# Estimates from a network trained on simulations for materials that may not exist

We ran ML-r²SCAN+rVV10 on a Pb(111) contact to monolayer GaTe and found that its work per unit area to rigidly separate the interface is 0.33 J/m2. We ran ML-r²SCAN+rVV10 on a NiAl(110) contact to monolayer Sb2Te3 and found that its work per unit area to rigidly separate the interface is 1.02 J/m2. When a Rh(110) contact to monolayer GeS is calculated with ML-r²SCAN+rVV10, the work per unit area to rigidly separate the interface is 4.39 J/m2. When an Ag(100) contact to monolayer GeS is calculated with ML-r²SCAN+rVV10, the work per unit area to rigidly separate the interface is 0.82 J/m2. When monolayer arsenene on TiTe2 is calculated with ML-r²SCAN+rVV10, the work per unit area to rigidly separate the interface is 0.25 J/m2. We ran ML-r²SCAN+rVV10 on a CoSi2(110) contact to monolayer PtS2 and found that its work per unit area to rigidly separate the interface is 1.09 J/m2. We ran ML-r²SCAN+rVV10 on monolayer GeS on IrO2(110) and found that its work per unit area to rigidly separate the interface is 2.77 J/m2. We ran ML-r²SCAN+rVV10 on an In(101) contact to monolayer Bi2Te3 and found that its work per unit area to rigidly separate the interface is 0.46 J/m2. We ran ML-r²SCAN+rVV10 on a Co(10-10) contact to monolayer GaS and found that its work per unit area to rigidly separate the interface is 0.86 J/m2. When an Y(0001) contact to monolayer MoSSe (S side down) is calculated with ML-r²SCAN+rVV10, the work per unit area to rigidly separate the interface is 2.52 J/m2. When a HfN(100) contact to monolayer WSi2N4 is calculated with ML-r²SCAN+rVV10, the work per unit area to rigidly separate the interface is 0.70 J/m2. We ran ML-r²SCAN+rVV10 on a ZrC(100) contact to monolayer PdS2 and found that its work per unit area to rigidly separate the interface is 0.81 J/m2. When a ZrSiTe contact to monolayer BiOCl is calculated with ML-r²SCAN+rVV10, the work per unit area to rigidly separate the interface is 0.20 J/m2. We ran ML-r²SCAN+rVV10 on monolayer SnO on TaSe2 and found that its work per unit area to rigidly separate the interface is 0.25 J/m2. We ran ML-r²SCAN+rVV10 on monolayer MoSSe (S side down) on PtTe and found that its work per unit area to rigidly separate the interface is 0.34 J/m2. When a Ti2CCl2 contact to monolayer ZrS3 is calculated with ML-r²SCAN+rVV10, the work per unit area to rigidly separate the interface is 0.28 J/m2. We ran ML-r²SCAN+rVV10 on an IrO2(110) contact to monolayer WSSe (Se side down) and found that its work per unit area to rigidly separate the interface is 0.51 J/m2. We ran ML-r²SCAN+rVV10 on a PtTe2 contact to monolayer SnO and found that its work per unit area to rigidly separate the interface is 0.22 J/m2. When monolayer MoSSe (Se side down) on ZrC(100) is calculated with ML-r²SCAN+rVV10, the work per unit area to rigidly separate the interface is 0.54 J/m2. We ran ML-r²SCAN+rVV10 on a Td-MoTe2 contact to monolayer MoSi2N4 and found that its work per unit area to rigidly separate the interface is 0.27 J/m2. When a Pt(110) contact to monolayer WSe2 is calculated with ML-r²SCAN+rVV10, the work per unit area to rigidly separate the interface is 1.38 J/m2. When a Nb(110) contact to monolayer TiS3 is calculated with ML-r²SCAN+rVV10, the work per unit area to rigidly separate the interface is 6.30 J/m2. When a Sn(101) contact to monolayer GeSe is calculated with ML-r²SCAN+rVV10, the work per unit area to rigidly separate the interface is 0.51 J/m2. We ran ML-r²SCAN+rVV10 on a Re(0001) contact to monolayer Sb2Te3 and found that its work per unit area to rigidly separate the interface is 1.78 J/m2. When a Bi(01-12) contact to monolayer Bi2Se3 is calculated with ML-r²SCAN+rVV10, the work per unit area to rigidly separate the interface is 0.35 J/m2. We ran ML-r²SCAN+rVV10 on a NbN(100) contact to monolayer SnSe2 and found that its work per unit area to rigidly separate the interface is 2.34 J/m2. We ran ML-r²SCAN+rVV10 on a Ni(100) contact to monolayer TiS3 and found that its work per unit area to rigidly separate the interface is 3.44 J/m2. When a CoSi2(111) contact to monolayer WSe2 is calculated with ML-r²SCAN+rVV10, the work per unit area to rigidly separate the interface is 0.38 J/m2. We ran ML-r²SCAN+rVV10 on a Cu(100) contact to monolayer GaS and found that its work per unit area to rigidly separate the interface is 0.71 J/m2. We ran ML-r²SCAN+rVV10 on a VN(100) contact to monolayer BiOCl and found that its work per unit area to rigidly separate the interface is 0.42 J/m2. When monolayer PbI2 on ZrC(100) is calculated with ML-r²SCAN+rVV10, the work per unit area to rigidly separate the interface is 0.30 J/m2. We ran ML-r²SCAN+rVV10 on a Cu(110) contact to monolayer GeSe and found that its work per unit area to rigidly separate the interface is 1.83 J/m2.